A fitted model's guesses for materials that may not exist (not simulated directly):

ML-DFT (r2SCAN) predicts that a-Al2O3-Y2O3-SiO2-Sc2O3 (29.1 mol% SiO2, 23.1 mol% Y2O3 and 7.7 mol% Sc2O3, balance Al2O3) (remark: a learned potential made the glass) has a predicted gap with tail states of 4.4 eV.

ML-r2SCAN+D3 predicts that amorphous Ge20Te74Se6 (remark: a learned potential made the glass) has a predicted gap without tail states of 1.0 eV.

ML-DFT (r2SCAN) predicts that amorphous Sc2O3-doped TeO2 (14.9 mol% Sc2O3) (remark: a learned potential made the glass) has a predicted gap with tail states of 2.6 eV.

ML-DFT (r2SCAN) gives amorphous Ta2O5/TiO2-doped SiO2 (8.1 mol% Ta2O5 and 4.3 mol% TiO2) (remark: a learned potential made the glass) a predicted gap with tail states of 4.1 eV.

ML-hybrid DFT (HSE06) predicts that a-As0.1Se0.9 (remark: a learned potential made the glass) has a predicted gap without tail states of 2.2 eV.

ML-r2SCAN+D3 predicts that a-As53Te30S9Ge8 (remark: a learned potential made the glass) has a predicted gap without tail states of 1.2 eV.

ML-hybrid DFT (HSE06) gives a-Te82Si18 (remark: a learned potential made the glass) a predicted gap without tail states of 1.4 eV.

ML-DFT (r2SCAN) predicts that a-Ta0.86Al0.14OxNy (N/(N+O) = 0.25) (remark: a learned potential made the glass) has a predicted gap with tail states of 2.7 eV.

ML-r2SCAN+D3 gives amorphous Sb19As10Ge18Se53 (remark: a learned potential made the glass) a predicted gap without tail states of 1.5 eV.

ML-DFT (r2SCAN) predicts that a-SiO2-Al2O3-Ta2O5 (27.7 mol% Al2O3 and 14.2 mol% Ta2O5, balance SiO2) (remark: a learned potential made the glass) has a predicted gap with tail states of 3.8 eV.

ML-DFT (r2SCAN) gives a-Ge0.94Al0.06OxNy (N/(N+O) = 0.06) (remark: a learned potential made the glass) a predicted gap with tail states of 3.3 eV.

ML-hybrid DFT (HSE06) predicts that amorphous Te21Se79 (remark: a learned potential made the glass) has a predicted gap without tail states of 1.7 eV.

ML-r2SCAN+D3 gives a-Sb54Se46 (remark: a learned potential made the glass) a predicted gap without tail states of 1.2 eV.

ML-DFT (r2SCAN) gives amorphous Y45Ge38La17 oxynitride with 22% N (remark: a learned potential made the glass) a predicted gap with tail states of 3.2 eV.

ML-r2SCAN+D3 gives a-Te66Ge23Sb11 (remark: a learned potential made the glass) a predicted gap without tail states of 0.9 eV.

ML-DFT (r2SCAN) gives amorphous As86Sc14 oxynitride with 9% N (remark: a learned potential made the glass) a predicted gap with tail states of 3.0 eV.

ML-DFT (r2SCAN) gives a-SiO2-SrO-TiO2-Al2O3 (32 mol% SrO, 12.4 mol% TiO2 and 3.1 mol% Al2O3, balance SiO2) (remark: a learned potential made the glass) a predicted gap with tail states of 3.4 eV.

ML-hybrid DFT (HSE06) predicts that a-As53Se47 (remark: a learned potential made the glass) has a predicted gap without tail states of 2.1 eV.

ML-hybrid DFT (HSE06) gives amorphous Si62La28Al10 oxide (remark: a learned potential made the glass) a predicted gap with tail states of 5.8 eV.

ML-hybrid DFT (HSE06) predicts that a-Se33As26Sb26Ga15 (remark: a learned potential made the glass) has a predicted gap without tail states of 1.6 eV.

ML-hybrid DFT (HSE06) predicts that a-Si0.43Al0.29Sc0.14La0.14OxNy (N/(N+O) = 0.11) (remark: a learned potential made the glass) has a predicted gap with tail states of 4.8 eV.

ML-DFT (r2SCAN) gives a-MgO-SiO2-Al2O3-TiO2 (34.3 mol% SiO2, 14.9 mol% TiO2 and 14.3 mol% Al2O3, balance MgO) (remark: a learned potential made the glass) a predicted gap with tail states of 3.4 eV.

ML-DFT (r2SCAN) gives amorphous S36La34Al30 oxynitride with 33% N (remark: a learned potential made the glass) a predicted gap with tail states of 3.0 eV.

ML-r2SCAN+D3 gives a-Se86Ge14 (remark: a learned potential made the glass) a predicted gap without tail states of 1.7 eV.

ML-r2SCAN+D3 gives amorphous Ge66S32Se2 (remark: a learned potential made the glass) a predicted gap without tail states of 1.3 eV.

ML-DFT (r2SCAN) gives a-Si0.63Ti0.27Y0.1OxNy (N/(N+O) = 0.21) (remark: a learned potential made the glass) a predicted gap with tail states of 2.3 eV.

ML-DFT (r2SCAN) gives a-Si0.88Ta0.06Y0.06OxNy (N/(N+O) = 0.31) (remark: a learned potential made the glass) a predicted gap with tail states of 2.9 eV.

ML-hybrid DFT (HSE06) gives a-Ge57Se35As8 (remark: a learned potential made the glass) a predicted gap without tail states of 1.6 eV.

ML-DFT (r2SCAN) predicts that a-SrO-SiO2-Ta2O5 (36.3 mol% SiO2 and 9.9 mol% Ta2O5, balance SrO) (remark: a learned potential made the glass) has a predicted gap with tail states of 4.2 eV.

ML-DFT (r2SCAN) gives a-La0.5Si0.42Ti0.08OxNy (N/(N+O) = 0.1) (remark: a learned potential made the glass) a predicted gap with tail states of 3.2 eV.

ML-hybrid DFT (HSE06) predicts that amorphous Mg66La27Si7 oxide (remark: a learned potential made the glass) has a predicted gap with tail states of 4.8 eV.

ML-DFT (r2SCAN) gives amorphous Y2O3-doped SiO2 (17 mol% Y2O3) (remark: a learned potential made the glass) a predicted gap with tail states of 4.7 eV.